Machine-learning estimates, not calculations

crystal & case & functional & result \\
\hline
4H-SiC & Te on C's site next to interstitial F & ML-HSE06 & fixed-charge binding energy for Te_C(0) + F_i(-1) → Te_C–F_i(-1) 0.61 eV \\
α-Al2O3 & Nb on Al's site next to interstitial Al & estimated HSE06 & binding energy (positive if they attract) (Nb_Al(+2) + Al_i(+3) → Nb_Al–Al_i(+5)) -1.93 eV \\
monoclinic HfO2 & nearest-neighbor pair of a Co_i interstitial and Y at a Hf site & ML-predicted HSE06 & equilibrium binding energy at mid-gap 0.61 eV \\
In2O3 & 0 state of W_In with a neighbouring V_In, bixbyite & estimated HSE06 & hopping barrier for long-range diffusion 3.35 eV \\